Output of a DFT surrogate for possibly hypothetical materials (not calculations)

Q: What does ML-r2SCAN+rVV10 with HSE06 band edges give for the SiS2(010)/AgCoO2(0001) interface?
A: The ΔE_v (SiS2 relative to AgCoO2) is -1.9 eV.